| formula | space group | system | functional | remark | result |
|---|---|---|---|---|---|
| tantalum ruthenium arsenide TaRuAs | F-43m | Se dopant on an As site (Se_As) | ML-HSE06 | further charges may be stable | trap level E_t − E_v (0/+1) 1.31 eV |
| amorphous Co0.81Al0.13Cr0.06 | - | - | ML-r2SCAN | a learned potential made the glass | density 7.90 g cm⁻³ |